Surrogate-model predictions

ML-r²SCAN+rVV10 gives a film of Pb2OClF(010) on lithium sulfide (110) a W_sep of 0.58 J/m^2.
ML-r²SCAN+rVV10 gives a film of indium nitride (11-20) on zinc germanium arsenide (101) a W_sep of 1.28 J/m^2.
ML-r²SCAN+rVV10 predicts that a film of sodium bromide (110) on Ga4GeO8(001) has a W_sep of 0.35 J/m^2.
ML-r²SCAN+rVV10 predicts that a film of molybdenum phosphide (10-11) on hexagonal carbon(0001) has a W_sep of 0.54 J/m^2.
ML-r²SCAN+rVV10 predicts that a film of LaCu2(10-11) on RbSmO2(10-11) (remark: this method failed a lab check: work of separation) has a W_sep of 0.85 J/m^2.
ML-r²SCAN+rVV10 predicts that Tl(0001) on MoO3(100) (molybdite structure) (remark: this method failed a lab check: a work of adhesion's change between two substrates) has a W_sep of 0.79 J/m^2.
ML-r²SCAN+rVV10 gives a film of niobium gallium carbide (0001) on monoclinic molybdenum dioxide (010) a W_sep of 3.69 J/m^2.
ML-r²SCAN+rVV10 predicts that Fm-3m TbAs(100) on Pnma Ca2Si(011) (remark: this method failed a lab check: work of separation) has a W_sep of 1.1 J/m^2.
ML-r²SCAN+rVV10 predicts that a film of palladium(100) on scandium monogermanide (001) has a W_sep of 3.93 J/m^2.
ML-r²SCAN+rVV10 predicts that strontium(001)/molybdenum disilicide (001) (molybdenum disilicide structure) (remark: this method has passed no lab check, and failed one on pairs that react) has a W_sep of 2.08 J/m^2.
ML-r²SCAN+rVV10 predicts that a film of ZrRh3(100) on gallium phosphide (100) (remark: this method failed a lab check: work of separation) has a W_sep of 4.12 J/m^2.
ML-r²SCAN+rVV10 predicts that aluminum(001)/titanium disilicide (010) (C49 structure) (remark: this method has passed no lab check, and failed one on pairs that react) has a W_sep of 2.66 J/m^2.
ML-r²SCAN+rVV10 gives a film of palladium silicide (10-10) on zirconium digermanide (010) a W_sep of 2.83 J/m^2.
ML-r²SCAN+rVV10 gives a film of yttrium tetraboride (001) on LuMg(100) a W_sep of 5.52 J/m^2.
ML-r²SCAN+rVV10 predicts that a film of Ti3B4(001) on potassium triselenide (110) (remark: this method failed a lab check: work of separation) has a W_sep of 2.28 J/m^2.
ML-r²SCAN+rVV10 gives iridium(111)/niobium nitride (110) (rock salt structure) (remark: this method has passed no lab check, and failed one on pairs that react) a W_sep of 4.1 J/m^2.
ML-r²SCAN+rVV10 gives a film of ruthenium aluminide (110) on PbTi3O7(100) (remark: this method failed a lab check: work of separation) a W_sep of 1.09 J/m^2.
ML-r²SCAN+rVV10 predicts that a film of tungsten carbide (10-10) on platinum manganese (101) has a W_sep of 3.49 J/m^2.
ML-r²SCAN+rVV10 gives a film of yttrium iodide (0001) on cubic zinc sulfide (111)B a W_sep of 0.26 J/m^2.
ML-r²SCAN+rVV10 gives a film of barium calcium tungstate (101) on barium magnesium tungstate (111) a W_sep of 2.9 J/m^2.
ML-r²SCAN+rVV10 gives a film of V3B4(001) on TiAlN2(001) [rock salt (100)] a W_sep of 6.5 J/m^2.
ML-r²SCAN+rVV10 gives a film of boron arsenate (100) on silver metasilicate (010) a W_sep of 0.73 J/m^2.
ML-r²SCAN+rVV10 gives a film of tetragonal molybdenum dioxide (101) on TbMg(110) a W_sep of 3.62 J/m^2.
ML-r²SCAN+rVV10 gives a film of La2GeI2(0001) on potassium antimonide (0001) a W_sep of 0.31 J/m^2.